Machine-learning estimates.

ML-r2SCAN+rVV10 run on a-Ta-Si-Sc-O (cation ratio Ta:Si:Sc = 44:31:25) (remark: a learned potential made the glass) finished: formation energy = -3.17 eV/atom